# Neural-network predictions for known or invented materials (not first-principles results)

When Al₁₅.₄Zr₉.₇Hf₇.₅Ti₃.₂O₆₄.₁ glass is calculated with ML-r2SCAN+rVV10 (remark: a learned potential made the glass), the elastic modulus is 145 GPa.